Machine-learning estimates, not calculations

Task: estimate the ML-estimated r2SCAN+rVV10 result for an InBi (001)/bcc W (110) stack.
Answer: separation work 2.34 J/m²

Q: What does ML-estimated r2SCAN+rVV10 give for a Li2O (111)/PdF4 (100) stack?
A: The separation work is 1.98 J/m².

Task: estimate the ML-estimated r2SCAN+rVV10 result for a β-W (111)/PbS (111) stack (remark: this method failed a lab check: work of separation).
Answer: separation work 2.68 J/m²

Q: What does ML-estimated r2SCAN+rVV10 give for an YSi (001)/Ni3Se2 (10-11) stack?
A: The separation work is 1.8 J/m².

Task: estimate the ML-estimated r2SCAN+rVV10 result for a TaTe2 (20-1)/CaSb2O6 (10-11) stack (remark: this method failed a lab check: work of separation).
Answer: separation work 0.32 J/m²

Task: estimate the ML-estimated r2SCAN+rVV10 result for a Ti2C (100)/ThRh3 (100) stack.
Answer: separation work 5.77 J/m²

Q: What does ML-estimated r2SCAN+rVV10 give for a BaAg2 (011)/MoB (001) stack?
A: The separation work is 1.85 J/m².

Task: estimate the ML-estimated r2SCAN+rVV10 result for a Hf3AlN (001)/Pd2B (101) stack.
Answer: separation work 3.66 J/m²

Task: estimate the ML-estimated r2SCAN+rVV10 result for an YF3 (010)/Y3TaO7 (110) stack.
Answer: separation work 1.49 J/m²

Task: estimate the ML-estimated r2SCAN+rVV10 result for Fm-3m NbN(100) on Fm-3m Al(110).
Answer: separation work 1.42 J/m²

Q: What does ML-estimated r2SCAN+rVV10 give for P213 PdGa(110) on Pa-3 MgTe2(110) (remark: this method failed a lab check: work of separation)?
A: The separation work is 1.53 J/m².

Task: estimate the ML-estimated r2SCAN+rVV10 result for a V3Sb (100)/BaO (100) stack (remark: this method failed a lab check: work of separation).
Answer: separation work 1.52 J/m²

Q: What does ML-estimated r2SCAN+rVV10 give for a RuAl (111)/Ni3Ge (111) stack?
A: The separation work is 3.89 J/m².

Task: estimate the ML-estimated r2SCAN+rVV10 result for a bcc W (111)/Ba3V2O8 (01-12) stack (remark: this method failed a lab check: work of separation).
Answer: separation work 1.25 J/m²

Q: What does ML-estimated r2SCAN+rVV10 give for a LiTl (100)/KCl (100) stack (remark: this method failed a lab check: work of separation)?
A: The separation work is 0.28 J/m².

Task: estimate the ML-estimated r2SCAN+rVV10 result for a ScAs (100)/LaRu2 (110) stack.
Answer: separation work 2.28 J/m²

Task: estimate the ML-estimated r2SCAN+rVV10 result for Pbcn Mo2C(101) on I-42m Cu2CdGeTe4(103) (remark: this method failed a lab check: work of separation).
Answer: separation work 2.51 J/m²

Task: estimate the ML-estimated r2SCAN+rVV10 result for a ZrTe (10-10)/BaSe (100) stack (remark: this method failed a lab check: work of separation).
Answer: separation work 0.33 J/m²

Task: estimate the ML-estimated r2SCAN+rVV10 result for an In (101)/Hf3Ge2 (110) stack.
Answer: separation work 2.27 J/m²

Task: estimate the ML-estimated r2SCAN+rVV10 result for an AgAuF4 (100)/CaGeN2 (001) stack.
Answer: separation work 2.2 J/m²

Task: estimate the ML-estimated r2SCAN+rVV10 result for a GeF2 (100)/BeO (10-10) stack.
Answer: separation work 0.54 J/m²

Q: What does ML-estimated r2SCAN+rVV10 give for a Sb (0001)/LiCl (100) stack (remark: this method failed a lab check: work of separation)?
A: The separation work is 0.26 J/m².

Q: What does ML-estimated r2SCAN+rVV10 give for P63/mmc MoTe2(0001) on P42/ncm AuI(001)?
A: The separation work is 0.23 J/m².

Task: estimate the ML-estimated r2SCAN+rVV10 result for a Cu (111)/tetragonal PbTiO3 (210) stack (remark: this method failed a lab check: work of separation).
Answer: separation work 1.2 J/m²